Compound & Space group & System & Method & Remark & Result \\
\hline
InAs/In0.25Al0.75As0.8125Sb0.1875 (substrate: InP(001)) & - & - & ML-HSE06 + SOC & this method failed a lab check & ΔEc (second layer relative to the first layer) 1.05 eV \\
Cr3Zr/ZrO2 & - & - & ML-r²SCAN & a learned potential made the glass & unrelaxed work of adhesion 3.63 J/m2 \\
Gd3Zr3WO14 & C222 & - & ML-r²SCAN & - & total (electronic + ionic) dielectric constant 27.1 \\
LaYAl2O6 & Pmc21 & Al on O's site & ML-HSE06 & further charges may be stable & trap level Et − Ev (0/-1) 4.73 eV \\
cubic PbCaZrTiO6 & F-43m & - & ML-HSE06 & - & optical dielectric constant 5.31 \\
monolayer GaSe on TiS2 & - & - & ML-r²SCAN+rVV10 & - & rigid work of separation 0.25 J/m2 \\
film of Si(100) on rhombohedral Al2O3(01-12) & - & - & ML-r²SCAN+rVV10 with HSE06 band edges & - & ΔEv (film relative to the substrate) 4.70 eV \\
film of PrScO3(101) on WS2(0001) & - & - & ML-r²SCAN+rVV10 with HSE06 band edges & 4f levels left out & ΔEv (film relative to the substrate) -0.57 eV \\
Pnma TiSi(210) on Pm-3m MgPd(100), fit 3 & - & - & ML-r²SCAN+rVV10 & this method failed a lab check & ideal work of separation 3.06 J/m2 \\
CsNaSb & I4/mmm & (101) surface & ML-r²SCAN+rVV10 & - & ionisation energy 2.03 eV \\
yttrium in copper at 400 K & - & - & ML-r²SCAN & - & grain boundary segregation free energy -1.47 eV \\
hexagonal SrGeTeO6 & P-6c2 & - & ML-r²SCAN & - & total (electronic + ionic) dielectric constant 8.7 \\
rhombohedral Y6Zr9IrN10 & R3m & - & ML-PBEsol & - & formation energy per atom -1.60 eV per atom \\
hexagonal CaPd2 & P6/mmm & - & ML-r²SCAN & - & intrinsic resistivity at 300 K 10.7 μΩ·cm \\
monoclinic CaMg2Ga2 & C2/m & - & ML-r²SCAN & - & formation energy per atom -0.33 eV per atom \\
Tm3Ru2Ge3 & Cmcm & - & ML-r²SCAN & - & rigidity modulus 65 GPa \\